Estimated by a model fitted to DFT

With estimated r²SCAN+rVV10, we obtain for Cu₂WS₄ (001)/RbCl (100) a work of separation of 0.2 J/m².